Surrogate-model predictions

| Crystal | Functional | Remark | Work of separation [J/m²] |
|---|---|---|---|
| NiSi2(110) (fluorite structure)/Ba(110) interface | estimated r²SCAN+rVV10 | this method has passed no lab check, and failed one on pairs that react | 1.93 |
| NbIr(100) grown on Ni2Ge(100) | estimated r²SCAN+rVV10 | - | 4.53 |